Surrogate-model predictions

Compound	Space group	System	Theory	Remark	Result
polar orthorhombic HfO2	Pca2_1	Mg_{Hf}-As_{O} associate	ML-predicted HSE06	-	binding energy (positive if they attract) (As_O(-1) + Mg_Hf(-2) → As_O–Mg_Hf(-3)) -0.22 eV
α-quartz SiO2	P3_221	Nb_{Si}-Ca_{Si} associate	surrogate HSE06	-	binding energy (positive if they attract) (Ca_Si(-2) + Nb_Si(+1) → Ca_Si–Nb_Si(-1)) 2.3 eV
hexagonal La2O3	P-3m1	C on La's site next to interstitial Cr	surrogate HSE06	shallow levels aren't counted	transition level above valence band (+5/+4) 1.56 eV
m-ZrO2	-	interstitial vanadium next to Zn replacing Zr	ML-HSE06	shallow levels aren't counted	transition level above valence band (-1/-2) 4.6 eV
ZnO (zinc oxide)	-	K_{i}-Cu_{i} associate	surrogate HSE06	-	binding energy (positive if they attract) (Cu_i(+2) + K_i(+1) → Cu_i–K_i(+3)) -0.81 eV
C	Fd-3m	Te_{C}-P_{C} associate	surrogate HSE06	-	binding energy (positive if they attract) (P_C(+1) + Te_C(0) → P_C–Te_C(+1)) -0.51 eV
cubic Sc2O3	Ia-3	H_{i}-C_{Sc} associate	estimated HSE06	shallow levels aren't counted	transition level above valence band (0/-2) 4.57 eV
β-Ga2O3	-	Zr_{Ga}-Nb_{Ga} associate	estimated HSE06	-	binding energy (positive if they attract) (Nb_Ga(0) + Zr_Ga(+1) → Nb_Ga–Zr_Ga(+1)) 0.15 eV
GaN (gallium nitride)	-	Cu_{i}-v_{Ga} associate	ML-HSE06	-	binding energy (positive if they attract) (v_Ga(-3) + Cu_i(+1) → v_Ga–Cu_i(-2)) 3.99 eV
CdTe (cadmium telluride)	-	v_{Cd}-Fe_{Cd} associate	estimated HSE06	-	binding energy (positive if they attract) (Fe_Cd(0) + v_Cd(0) → Fe_Cd–v_Cd(0)) 0.15 eV
Si	-	Mn_{i}-Li_{i} associate	estimated HSE06	shallow levels aren't counted	transition level above valence band (+2/+1) 0.62 eV
rutile GeO2	P4_2/mnm	La_{Ge}-C_{O} associate	ML-estimated HSE06	shallow levels aren't counted	transition level above valence band (+5/+3) 1.42 eV